Neural-network predictions (not simulated directly).

ML-r²SCAN run on La4N2Se3 [C2/m], N and Se on each other's sites, charge: 0 finished: energy to exchange two nearby atoms = 2.0 eV
ML-r2SCAN+rVV10 run on MgAu (110) deposited on Mg2Ge (111) (remark: this method failed a lab check) finished: work of separation = 1.1 J/m²
ML-r2SCAN+rVV10 run on GaS monolayer/TaN (100) finished: unrelaxed work of separation = 2.1 J/m²
ML-r2SCAN+rVV10 run on Pb3Bi3InSe8 (lead bismuth indium selenide) [R-3m], (10-11) surface plane finished: surface energy = 0.4 J/m²
ML-r2SCAN with HSE06 band edges run on Rb6Si4Sn2Hg3Se13S3 [P1], point defect Cl(S) (remark: further charges may be stable) finished: transition level above valence band (+1/0) = 1.6 eV
ML-r²SCAN run on KAgTa2Si4O14 [Cmm2] finished: hole mass = 9 m_e
ML-r²SCAN run on Hf2Pt2InBi intermetallic [I-42d] (remark: without LO-TO splitting) finished: top optical phonon = 187 cm⁻¹
ML-r²SCAN run on NaCu4Sb2 (sodium copper antimonide) [R-3m], (01-15) surface plane finished: work function = 4.2 eV
ML-r2SCAN+rVV10 run on amorphous Ni0.1Sb0.15Te0.75 (remark: a learned potential made the glass) finished: formation energy = 0.0 eV/atom
ML-r2SCAN with HSE06 band edges run on AuCu/InAs (001) Schottky contact (remark: this method failed a lab check) finished: electron barrier = -0.3 eV
ML-r2SCAN+rVV10 run on Fm-3m Ag(100) on I4/mmm Ca4P2O(110) (remark: this method failed a lab check) finished: work of separation = 1.0 J/m²
ML-r2SCAN+rVV10 with HSE06 band edges run on Pd (111) coating on anatase-type TiO2 (001) finished: electron barrier = 0.7 eV